Surrogate-model predictions

According to ML-DFT-HSE06, Y on Hf's site next to interstitial Be in monoclinic HfO2 (space group P21/c) (remark: shallow levels aren't counted) has a transition level ε(+1/-1) measured from the VBM of 4.58 eV.